niobium sulfide (NbS₄) (C2/c), point defect N(S), growth conditions most conducive to defect formation / ML-r2SCAN+rVV10 with HSE06 band edges (remark: further charges may be stable) / defect formation energy ΔHD,q (q = +1, EF = EV): 2.47 eV
YMoN3 (C2/c), Y on Mo's site, in the growth that favours it most / ML-r2SCAN with HSE06 band edges (remark: further charges may be stable) / defect formation energy ΔHD,q (q = +1, EF = EV): 3.51 eV
BaSi₆ON₈ (Imm2), point defect Nb(Si), growth conditions most conducive to defect formation / ML-r2SCAN with HSE06 band edges (remark: further charges may be stable) / defect formation energy ΔHD,q (q = +1, EF = EV): -0.70 eV
Al₄As₃P (P-43m), point defect Si(Al), growth conditions most conducive to defect formation / ML-r2SCAN+rVV10 with HSE06 band edges (remark: further charges may be stable) / defect formation energy ΔHD,q (q = +1, EF = EV): -0.79 eV
ZnBeGe₂N₄ (I-4), point defect Hᵢ, growth conditions most conducive to defect formation / ML-r2SCAN with HSE06 band edges (remark: further charges may be stable) / defect formation energy ΔHD,q (q = +1, EF = EV): -0.37 eV
Y4C7 (P21/c), interstitial H, in the growth that favours it most / ML-r2SCAN with HSE06 band edges (remark: further charges may be stable) / defect formation energy ΔHD,q (q = +1, EF = EV): -0.30 eV
Cd4TeSe3 (Pmm2), Tb on Cd's site, in the growth that favours it most / ML-r2SCAN+rVV10 with HSE06 band edges (remark: further charges may be stable) / defect formation energy ΔHD,q (q = +1, EF = EV): 0.06 eV
BaTe4O9 (C2/c), interstitial H, in the growth that favours it most / ML-r2SCAN with HSE06 band edges (remark: further charges may be stable) / defect formation energy ΔHD,q (q = +1, EF = EV): -1.53 eV
AuAlSeS (I2₁2₁2₁), point defect Sr(Au), growth conditions most conducive to defect formation / ML-r2SCAN with HSE06 band edges (remark: further charges may be stable) / defect formation energy ΔHD,q (q = +1, EF = EV): 0.73 eV
Ba₂NdSbO₆ (C2/m), point defect Tm(Ba), growth conditions most conducive to defect formation / ML-r2SCAN with HSE06 band edges (remark: further charges may be stable) / defect formation energy ΔHD,q (q = +1, EF = EV): -1.20 eV
HgGa₄P₄Se (R3m), point defect Hᵢ, growth conditions most conducive to defect formation / ML-r2SCAN with HSE06 band edges (remark: further charges may be stable) / defect formation energy ΔHD,q (q = +1, EF = EV): 0.87 eV
Al₁₇O₂₁N₃ (P1), point defect C(N), growth conditions most conducive to defect formation / ML-r2SCAN with HSE06 band edges (remark: further charges may be stable) / defect formation energy ΔHD,q (q = +1, EF = EV): 1.00 eV
SrGe₂P₂ (P4₂mc), point defect S(P), growth conditions most conducive to defect formation / ML-r2SCAN with HSE06 band edges (remark: further charges may be stable) / defect formation energy ΔHD,q (q = +1, EF = EV): 0.97 eV
CaSn2N2 (R-3m), Fe on Ca's site, in the growth that favours it most / ML-r2SCAN with HSE06 band edges (remark: further charges may be stable) / defect formation energy ΔHD,q (q = +1, EF = EV): 0.95 eV
GeSe (Pnma), point defect F(Se), growth conditions most conducive to defect formation / ML-r2SCAN+rVV10 with HSE06 band edges (remark: further charges may be stable) / defect formation energy ΔHD,q (q = +1, EF = EV): 0.63 eV
magnesium gallium fluoride (MgGaF₅) (C222₁), point defect Se(F), growth conditions most conducive to defect formation / ML-r2SCAN with HSE06 band edges (remark: further charges may be stable) / defect formation energy ΔHD,q (q = +1, EF = EV): -1.32 eV
SrCa(CO₃)₂ (Pmc2₁), point defect Br(O), growth conditions most conducive to defect formation / ML-r2SCAN with HSE06 band edges (remark: further charges may be stable) / defect formation energy ΔHD,q (q = +1, EF = EV): -0.16 eV
BiB₃O₆ (P2₁/c), point defect Si(B), growth conditions most conducive to defect formation / ML-r2SCAN with HSE06 band edges (remark: further charges may be stable) / defect formation energy ΔHD,q (q = +1, EF = EV): -1.81 eV
Ga2AlN3 (Imm2), Cr on Ga's site, in the growth that favours it most / ML-r2SCAN with HSE06 band edges (remark: further charges may be stable) / defect formation energy ΔHD,q (q = +1, EF = EV): -0.55 eV
Zn2SeS (P3m1), interstitial S, in the growth that favours it most / ML-r2SCAN+rVV10 with HSE06 band edges (remark: further charges may be stable) / defect formation energy ΔHD,q (q = +1, EF = EV): 1.98 eV
zirconium sulfide (ZrS₂) (P-3m1), point defect N(S), growth conditions most conducive to defect formation / ML-r2SCAN+rVV10 with HSE06 band edges (remark: further charges may be stable) / defect formation energy ΔHD,q (q = +1, EF = EV): 2.20 eV
strontium tin sulfide (SrSnS₃) (Pnma), point defect F(S), growth conditions most conducive to defect formation / ML-r2SCAN+rVV10 with HSE06 band edges (remark: further charges may be stable) / defect formation energy ΔHD,q (q = +1, EF = EV): -0.34 eV
Ag2ZnSiS4 (Pmn21), F on S's site, in the growth that favours it most / ML-r2SCAN with HSE06 band edges (remark: further charges may be stable) / defect formation energy ΔHD,q (q = +1, EF = EV): 0.09 eV
InSbTe (Pm), point defect F(Te), growth conditions most conducive to defect formation / ML-r2SCAN+rVV10 with HSE06 band edges (remark: further charges may be stable) / defect formation energy ΔHD,q (q = +1, EF = EV): 0.97 eV